Cmcm NaAlF4(010) on P63/mmc MoTe2(0001) by ML-r2SCAN+rVV10 with HSE06 band edges → valence offset (film less substrate) -4.72 eV
I-42m Zr3GeO8(001) on Cmc21 Mg2PN3(100) by ML-r2SCAN+rVV10 with HSE06 band edges → valence offset (film less substrate) -2.23 eV
P-3m1 Ba5Nb4O15(0001) on R-3m Bi2Se3(0001) by ML-r2SCAN+rVV10 with HSE06 band edges → valence offset (film less substrate) -0.45 eV
cubic SrTiO3(110)/orthorhombic GdAlO3(110) by ML-r2SCAN+rVV10 with HSE06 band edges (remark: 4f levels left out) → valence offset (film less substrate) 0.33 eV
cubic PbS(110)/palmierite-type Sr3V2O8(0001) by ML-r2SCAN+rVV10 with HSE06 band edges → valence offset (film less substrate) 2.91 eV
NaCl-type LiI(100)/half-Heusler LiAlGe(100) by ML-r2SCAN+rVV10 with HSE06 band edges → valence offset (film less substrate) -3.17 eV
Fm-3m GeTe(100) on I-42m Zr3GeO8(001) by ML-r2SCAN+rVV10 with HSE06 band edges → valence offset (film less substrate) 4.53 eV
tetragonal Y2Ge2O7(001)/YAs(100) [Fm-3m] by ML-r2SCAN+rVV10 with HSE06 band edges → valence offset (film less substrate) -4.41 eV
P-4m2 InGaP2(100) [zincblende (110)] on P4/nmm BiOCl(001), fit 2 by ML-r2SCAN+rVV10 with HSE06 band edges → valence offset (film less substrate) 2.91 eV
α-CaF2(111)/cubic PbS(110) by ML-r2SCAN+rVV10 with HSE06 band edges → valence offset (film less substrate) -5.14 eV
tetragonal LaOF(001)/cubic GaP(110) by ML-r2SCAN+rVV10 with HSE06 band edges → valence offset (film less substrate) -2.61 eV
NaCl-type LiI(100)/ferroelectric orthorhombic HfO2(100) by ML-r2SCAN+rVV10 with HSE06 band edges → valence offset (film less substrate) 2.28 eV
Ia-3 Gd2O3(110) on I41/a CaZnF4(112) by ML-r2SCAN+rVV10 with HSE06 band edges (remark: 4f levels left out) → valence offset (film less substrate) 2.60 eV
cubic RbCl(100)/orthorhombic GeSe(001) by ML-r2SCAN+rVV10 with HSE06 band edges → valence offset (film less substrate) -2.43 eV
cubic NaCl(100)/rhombohedral RbErS2(10-11), lattice match 2 by ML-r2SCAN+rVV10 with HSE06 band edges (remark: 4f levels left out) → valence offset (film less substrate) -2.27 eV
P63mc CdSe(11-20) on R-3m RbLuO2(10-14) by ML-r2SCAN+rVV10 with HSE06 band edges → valence offset (film less substrate) 0.20 eV
orthorhombic CaBr2(010)/tetragonal BaS3(001) by ML-r2SCAN+rVV10 with HSE06 band edges → valence offset (film less substrate) -1.06 eV
tetragonal CdSiAs2(101)/ReO3-type ScF3(110) by ML-r2SCAN+rVV10 with HSE06 band edges → valence offset (film less substrate) 6.07 eV
cubic RbF(100)/monoclinic Bi2O3(10-1) by ML-r2SCAN+rVV10 with HSE06 band edges → valence offset (film less substrate) -2.75 eV
orthorhombic LaOS(110)/trigonal SnS2(0001) by ML-r2SCAN+rVV10 with HSE06 band edges → valence offset (film less substrate) 1.93 eV
rhombohedral Sb2Te2Se(0001)/cuprite Cu2O(111) by ML-r2SCAN+rVV10 with HSE06 band edges → valence offset (film less substrate) 0.36 eV
cubic CaTe(100)/tetragonal BiOF(001) by ML-r2SCAN+rVV10 with HSE06 band edges → valence offset (film less substrate) 3.56 eV
cubic CaTe(100)/tetragonal CuInSe2(101), lattice match 2 by ML-r2SCAN+rVV10 with HSE06 band edges → valence offset (film less substrate) 0.07 eV
NaCl-type LiI(110)/cubic BeSe(100) by ML-r2SCAN+rVV10 with HSE06 band edges → valence offset (film less substrate) -0.87 eV